Machine-learning estimates, not calculations

I4/mcm Hf2Si(001)/Fm-3m TiN(100) interface by estimated r²SCAN+rVV10 => work of separation 3.43 J/m²